Rough figures, taken from calculations and perturbed at random

wurtzite GaN (P63mc), In on Ga's site next to Li on Ga's site by approximate HSE06 hybrid DFT => transition level above valence band (+1/0) 0.24 eV
alpha-aluminum oxide (R-3c, no. 167), complex formed by Mg substituting for Al and La substituting for Al by approximate HSE06 hybrid DFT => transition level above valence band (0/-1) 1.53 eV